Surrogate-model predictions (not simulated directly):

We ran ML-r²SCAN on Cu2RhPt5 (Pbam) and found that its smallest eigenvalue of the unscreened plasma frequency tensor is 5.20 eV.